ML-DFT-r2SCAN gives Ta/Cu site exchange in orthorhombic TaCuSi in Imma (charge: 0) an energy to exchange two nearby atoms of 2.8 eV.

ML-DFT-r2SCAN gives non-crystalline Zn0.71Si0.15Ga0.1Sn0.04O1.24 (remark: a learned potential made the glass) a static dielectric constant of 11.

ML-r²SCAN+rVV10 predicts that rhombohedral H33C33BrO6 in R3 has a bulk modulus of 11 GPa.

ML-r²SCAN+rVV10 predicts that trigonal RbTeO2 in P3 (remark: without LO-TO splitting) has a highest zone-center phonon frequency of 748 cm-1.